Estimates for ideal, clean interfaces

[ML-r2SCAN+rVV10] tetragonal HfO2(001)/NiSi3P4(100) interface: work of separation = 1.14 J/m^2